## face-centered cubic Au(110) on top of trigonal GeO2(10-10)
ML-r2SCAN+rVV10 results
remark: this method failed a lab check
W_sep: 1.54 J m⁻²

## body-centered cubic Li(100) on top of tetragonal Pb2ZrTiO6(110) [perovskite (100)]
ML-r2SCAN+rVV10 results
remark: this method failed a lab check
W_sep: 1.99 J m⁻²